AlGaSb$_{2}$(001)–ZrPd$_{3}$ interface by ML-r²SCAN => interface energy 0.68 J/m²